However they are worded, all statements below give machine-learned estimates of the named method's results, not calculations or measurements. Some random noise has been added.

The value we adopt for the ML-r2SCAN best-site segregation energy (interface minus semiconductor interior) of the Cu3Se2/Si(110) interface with interstitial Zn (remark: an idealized interface) is -2.53 eV.
The binding energy (positive if they attract) (between neutral defects) obtained with ML-HSE06 for hydrogen at an interstitial site neighboring chromium at the tungsten position in 2H-tungsten(IV) selenide is 1.2 eV.
The interface segregation energy (referenced to the dopant inside the semiconductor, negative if the best interface site attracts it) for B at an interstitial site placed at the a-Tm0.7Al0.3O0.91N0.39-on-SiGe3(001) interface (remark: an idealized interface; a learned potential made the glass), according to ML-r2SCAN, is -3.14 eV.
Turning to a Bi substitutional on Ge complexed with a Co interstitial defect in zinc-blende SiGe (#216, an ordered alloy), the ML-HSE06 association energy (neutral defects, positive = bound) amounts to 0.1 eV.
Note that the ML-r2SCAN work of adhesion (energy per area to part the interface into relaxed surfaces, leaving the impurity where the energy is lower) for a layer of Sn(100) on a substrate of Fe2P-structured Pd2Si(11-21) with Mg impurities at 2.8e14 cm⁻² sandwiched between them (remark: not checked against measurements) is about 1.16 J m-2.
Within the ML-r²SCAN+rVV10 approximation, the relaxed work of adhesion for the Nb(110)/rock salt-structured MgO(001) interface after the addition of 5.7e14 H atoms per square centimetre (remark: this method failed a lab check: a work of adhesion's change between two substrates) takes the value 0.7 J m-2.
The ML-HSE06 prediction for the pair binding energy for neutral defects (energy cost of separating the pair) of the Cr<sub>Zr</sub>–Te<sub>O</sub> complex in zircon (ZrSiO<sub>4</sub>) is 2.7 eV.
For the Sn(100)-on-molybdenum disilicide-structured WSi2(001) interface carrying H at a coverage of 1/3 ML (remark: not checked against measurements), ML-r2SCAN gives the relaxed work of separation (cost per unit area of detaching the film, with the impurity on the more favourable face) as 1.1 J m-2.
